# Properties predicted by machine learning for possibly hypothetical materials

- La3CuSiTe7 (P63), Zr on La's site: ML-DD-RSH-CAM (remark: further charges may be stable) transition level ε(0/+) measured from the VBM 1.18 eV